crystal, functional, remark, energy of formation from the elements [eV per atom]
"SiZrOxNy glass (Si:Zr = 74:26, O:N = 36:64)", ML-r2SCAN+rVV10, a learned potential made the glass, -1.85
amorphous N59Si36Li5 oxide, ML-r2SCAN+rVV10, a learned potential made the glass, -1.82
"AlZrSiHfOxNy glass (Al:Zr:Si:Hf = 48:22:16:14, O:N = 50:50)", ML-r2SCAN+rVV10, a learned potential made the glass, -2.34
Ta0.68Ti0.21Hf0.11O2.34 glass, ML-r2SCAN+rVV10, a learned potential made the glass, -3.15
amorphous Sn38Ga29Mg18In15 oxide, ML-r2SCAN+rVV10, a learned potential made the glass, -2.00
non-crystalline B37Ta8Ti55, ML-r²SCAN, a learned potential made the glass, -0.35
B7Ba20C11N62 glass, ML-r²SCAN, a learned potential made the glass, -1.30
"HfAlBOxNy glass (Hf:Al:B = 57:31:12, O:N = 53:47)", ML-r2SCAN+rVV10, a learned potential made the glass, -2.49
"SiCaBYOxNy glass (Si:Ca:B:Y = 52:17:16:15, O:N = 70:30)", ML-r2SCAN+rVV10, a learned potential made the glass, -2.54
amorphous Ti35Zr33Al19Hf13 oxide, ML-r2SCAN+rVV10, a learned potential made the glass, -3.47
As80Te9W11 glass, ML-r2SCAN+rVV10, a learned potential made the glass, 0.05
As34Ge4Se62 glass, ML-r2SCAN+rVV10, a learned potential made the glass, -0.04